Within ML-r²SCAN, Eu4Se2O in I4/mmm is found to have a spectral reflectance R(λ) at 650 nm of 21.9 %.
Within ML-r2SCAN shifted to the HSE06 gap, Y2(SeO4)3 in C2/c is found to have a limiting efficiency of a 0.5-micrometre-thick solar cell based on the direct absorption spectrum of 0.1 %.